# Machine-learning estimates for possibly hypothetical materials (not calculations)

ML-r2SCAN meta-GGA gives Al$_{12}$Ga (No. 166) a total DOS at the Fermi energy of 0.383 per eV per atom.